A machine-learned model estimated all of the following values to approximate the stated functional; they are not calculations or measurements. Some random noise has been added.

According to estimated HSE06, the cluster binding energy (isolated neutral vacancy and dopants minus the neutral cluster) for a monovacancy with one N and two Sn substituted in its first shell in germanium equals 2.6 eV.
What does estimated HSE06 give for the pairing energy (isolated neutral defects minus neutral pair, positive if bound) of one Cr atom in an interstitial position adjacent to a substitutional Pd atom in germanium? 2.0 eV.
System: the defect in Ge (Fd-3m) made by adding F at an interstitial site to a cluster of four Si substituted next to a vacancy; functional: estimated HSE06; interstitial binding energy (relative to the existing neutral cluster and a distant neutral interstitial, positive if bound): about 1.6 eV.
Based on estimated HSE06, the trap binding energy (last interstitial only, all species neutral, positive if trapped) for a vacancy whose nearest neighbours include four Se in silicon after capturing an interstitial Cl atom is estimated at 1.5 eV.
[estimated HSE06] The neutral-pair binding energy (positive when the pair is more stable than its separate neutral parts) for SiGe (F-43m) containing the Si monovacancy and the Mg-on-Ge substitution as nearest neighbours is about 2.78 eV.
The table lists the estimated HSE06 binding energy (neutral pair relative to its separate neutral parts, positive if bound) for the 1NN complex of an interstitial Pd atom with an extra Co atom between lattice sites in SiGe (F-43m) as 0.8 eV.
The defect binding energy (pair and separate parts all uncharged, positive means bound) for a substitutional Cr atom and a single Zn interstitial on neighbouring sites in Si (Fd-3m), according to estimated HSE06, is about 3.5 eV.
For the pairwise binding energy for SiGe, ordered as zinc blende (the real alloy is random) containing Se at a site normally held by Si and the Cr interstitial as nearest neighbours (remark: all defects neutral), the estimated HSE06 value is 0.6 eV.
Our estimated HSE06 estimate of the neutral-pair binding energy (positive when the pair is more stable than its separate neutral parts) for SiGe containing Ru on the Si sublattice and one Sr atom in place of a host Si atom as nearest neighbours is about 0.8 eV.
Estimated HSE06 binding energy (energy released when two neutral defects form a neutral pair) for an extra Cu atom between lattice sites adjacent to a substitutional Na atom in Si: 2.4 eV.
Based on estimated HSE06, the defect binding energy (pair and separate parts all uncharged, positive means bound) for the Hf_i defect next to La occupying one Si site in Si is estimated at about 2.21 eV.
For the pairing energy (isolated neutral defects minus neutral pair, positive if bound) for Al at an interstitial site and substitutional B on the Ge site in adjacent positions in the Ge lattice, the estimated HSE06 value is about 1.31 eV.
Applied to an interstitial Na atom trapped by the vacancy-dopant cluster AlV in Ge (Fd-3m), estimated HSE06 gives the incremental binding energy (separate cluster and interstitial minus the combined complex, all neutral) as 1.5 eV.
For one Al atom in an interstitial position and a substitutional Ga atom on neighbouring sites in germanium (remark: all defects neutral), estimated HSE06 gives the binding energy as 1.50 eV.
Question: For S at a site normally held by Ge and a single Ni interstitial in adjacent positions in the SiGe, ordered as zinc blende (the real alloy is random) lattice, what is the complex binding energy (sum of the two neutral formation energies minus that of the neutral pair) in estimated HSE06? Answer: 1.0 eV.
